triclinic Ag<sub>2</sub>LiNa<sub>2</sub>K<sub>4</sub>F<sub>18</sub> (P-1) / ML-r2SCAN+rVV10 (remark: without LO-TO splitting) / highest phonon wavenumber at q = 0 (without LO–TO splitting): 637 1/cm